formula  symmetry  theory  volume [Å³ per atom]
AuBiCs  P4/nmm  ML-r²SCAN  39.2
Tl3MnTe4  I-43m  ML-r2SCAN+rVV10  33.6
Ag<sub>15</sub>Cd<sub>8</sub>Ge<sub>8</sub>MoO<sub>24</sub>Te<sub>8</sub>  P1  ML-r2SCAN+rVV10  18.0
InNp<sub>2</sub>Ru<sub>2</sub>  P4/mbm  ML-r²SCAN  20.7